Formula	Space group	Case	Functional	Change in total magnetic moment [μB]
lead(II) oxide (PbO)	Fm$\bar{3}$m, cubic	neutral $\mathrm{V_{Pb}}$ center, Pb-rich	ML-r2SCAN+rVV10	0.01